Task: estimate the ML-r2SCAN meta-GGA result for Co12Fe38Ti50 glass (remark: a learned potential made the glass).
Answer: density 6.1 g/cm³